ML estimates for real and hypothetical materials (not calculations)

We ran ML-HSEsol on ordered Mg0.5Zn0.5SiAs2 [I-4] (remark: without LO-TO splitting) and found that its maximum zone-center phonon frequency (no LO-TO splitting) is 409 cm-1.
When neutral v_{Cu} in Cu4HfSe4 [I-42m] (Cu-rich) is calculated with ML-r²SCAN+rVV10, the E_form is 0.20 eV.
When the AmHfF7(001) surface [P21/m] is calculated with ML-r²SCAN+rVV10, the E_vac − E_VBM is 7.23 eV.
We ran ML-DFT (r2SCAN) on the K4CuAlTe4(011) surface [I222] and found that its E_vac − E_VBM is 3.60 eV.
When the titanium monotelluride(10-11) surface [P63/mmc] is calculated with ML-RPBE, the RPBE-calculated hydrogen adsorption energy ΔE_H* is -0.29 eV.
We ran ML-r²SCAN+rVV10 on neutral v_{Cr} in NaCr2TiSe6 [P-3m1] (Cr-rich) and found that its E_form is 3.87 eV.
We ran ML-r²SCAN with hybrid band edges on the interface between a-Si0.6Sm0.4O1.8 and 4H-SiC (remark: a learned potential made the glass; this method failed a lab check; 4f levels left out) and found that its Ec(Si0.6Sm0.4O1.8) - Ec(4H-SiC) is 1.86 eV.
We ran ML-DFT (r2SCAN) on K2PbCdF6 [P21/c] and found that its hole eff. mass is 1.35 mₑ.
We ran ML-r²SCAN+rVV10 on scandium trialuminide (111) in contact with nickel monosilicide (210) (remark: this method failed a lab check) and found that its work of separation is 2.64 J/m^2.
We ran ML-DFT (r2SCAN) on Co71Ta4B25 metallic glass (remark: a learned potential made the glass) and found that its formation energy relative to the pure elements is -0.01 eV/atom.
We ran ML-r²SCAN+rVV10 with HSE06 band edges on aluminum(110) (Fm-3m)/lithium phosphate (100) (Pnma) (remark: this method failed a lab check) and found that its Ec − EF at the interface is 2.94 eV.
When Ti2ZrO6 [P-31m] is calculated with ML-DFT (r2SCAN), the electronic part of the relative permittivity at the r²SCAN level is 5.97.
When AgUSiO5(OH) [P21] is calculated with ML-DFT (r2SCAN), the electron effective mass m* is 34 mₑ.
When Sr3Zn2Ga3 [Cmcm] is calculated with ML-DFT (r2SCAN), the plasma energy is 2.92 eV.
We ran ML-r²SCAN+rVV10 on Ag2BiGaS4 [Pmn21] (remark: without LO-TO splitting) and found that its maximum zone-center phonon frequency (no LO-TO splitting) is 362 cm-1.
We ran ML-DFT (r2SCAN) on Ca2Mg17 [R-3m] and found that its K0 is 35.5 GPa.
When the iridium monophosphide(001) surface [Pnma] is calculated with ML-DFT (r2SCAN), the surface energy is 1.02 J/m^2.
We ran ML-r²SCAN with HSE06 band edges on Ta3B4/zinc oxide (0001) (remark: this method failed a lab check) and found that its Ec − EF at the interface is -0.56 eV.
When Fm-3m RbCl(100) on Fd-3m MgIn2S4(100) is calculated with ML-r²SCAN+rVV10 with HSE06 band edges, the Ev(RbCl) - Ev(MgIn2S4) is -0.68 eV.
When the strontium germanate/CaZr0.5Ge0.5O3 heterojunction, coherently strained to (001)-oriented SrTiO3 is calculated with an ML model of a dielectric-dependent hybrid+SOC (remark: this method failed a lab check), the Ev(SrGeO3) - Ev(CaZr0.5Ge0.5O3) is 0.48 eV.
When the GaAs0.1875Sb0.8125/InAs0.25P0.75 heterojunction, coherently strained to (110)-oriented GaSb is calculated with ML-HSE06+SOC (remark: this method failed a lab check), the Ec(InAs0.25P0.75) - Ec(GaAs0.1875Sb0.8125) is -0.42 eV.
When Pnma Co2Si(100) on R-3m CuGaO2(01-12) is calculated with ML-r²SCAN+rVV10 with HSE06 band edges (remark: this method failed a lab check), the Ec − EF at the interface is 1.03 eV.
When nickel(111) (Fm-3m)/boron nitride (0001) (P63/mmc) is calculated with ML-r²SCAN+rVV10 with HSE06 band edges (remark: this method failed a lab check), the Ec − EF at the interface is 2.43 eV.
We ran ML-DFT (r2SCAN) on an amorphous SiO2/HfO2 stack with an oxide layer whose cations are 75% actinium and 25% promethium (remark: a learned potential made the glass; this method failed a lab check; the HfO2 is largely crystalline) and found that its Vt shift is -0.587 V.